Every entry in this file is a machine-learned estimate of what the listed functional would return, not a calculated or measured result. Some random noise has been added.

Note that the ML-estimated HSE06 complex binding energy (sum of the two neutral formation energies minus that of the neutral pair) for Au substituting for B and a single Ru interstitial side by side in BAs is about 2.12 eV.
Entry for the 1NN complex of an interstitial B atom with one Be atom in place of a host Si atom in Si2N2O (Cmc21): ML-estimated HSE06 complex binding energy (sum of the two neutral formation energies minus that of the neutral pair) = 7.1 eV.
At the ML-estimated r2SCAN level, the segregation energy per dopant atom for Ga on the Si sublattice in the interfacial region of Rh (fcc)/Si(001) (remark: an idealized interface) is -0.4 eV.
Evaluating the bulk-to-interface segregation energy for substitutional Ge on the Si site located at the Si(001)/HfGe2 boundary (remark: an idealized interface) with ML-estimated r2SCAN gives -0.4 eV.
With the ML-estimated r2SCAN functional, the segregation energy (best interface site versus semiconductor bulk, negative values favour pile-up) for an extra Zr atom between lattice sites at the interface between PdGe and Si(111) (remark: an idealized interface) works out to -1.8 eV.
Within ML-estimated r2SCAN+rVV10, the work of adhesion (energy per area to part the interface into relaxed surfaces, leaving the impurity where the energy is lower) for an overlayer of Al3Sc(111) on HfSi(210) (FeB structure) with 4.7e14 B atoms per square centimetre at the buried interface (remark: this method has passed no lab check, and failed one on pairs that react) comes to 2.4 J/m².
The ML-estimated r2SCAN result for the segregation energy per atom (most stable interface position minus a position inside the semiconductor) of one Ti atom in an interstitial position at an interface site in the amorphous Hf0.7Al0.3O1.59N0.18/SiGe(001) stack (remark: an idealized interface; a learned potential made the glass) is about -0.77 eV.
For the minimum segregation energy (interface minus semiconductor interior, at the most favourable site) for an interstitial Cl atom at the amorphous HfSiO4/Si(001) interface (remark: an idealized interface; a learned potential made the glass), the ML-estimated r2SCAN value is about -4.6 eV.
Evaluating the interface segregation energy (lowest-energy interface site minus semiconductor bulk site) for the Mn_i defect at the buried interface of Y2Au (relaxed from COD 2018284)-covered Si(110) (remark: an idealized interface) with ML-estimated r2SCAN gives -2.09 eV.
The entry for one C atom in an interstitial position and an extra F atom between lattice sites in adjacent positions in the SiC (P63mc) lattice records the ML-estimated HSE06 neutral-state binding energy as 1.6 eV.
The predicted relaxed interfacial work of separation for K(110) on Si-ended La2SiO5(010) (X1 oxyorthosilicate structure) with 11.3 atoms/nm² of O between them (remark: this method failed a lab check: a work of adhesion's change between two substrates), using ML-estimated r2SCAN+rVV10, is 0.19 J/m².
